Machine-learning estimates, not calculations

Task: estimate the ML-predicted r2SCAN+rVV10 result for Ce(001) on a HfO2(001) (tetragonal zirconia type) substrate (remark: this method failed a lab check: a work of adhesion's change between two substrates).
Answer: work of interfacial separation per unit area 2 J/m²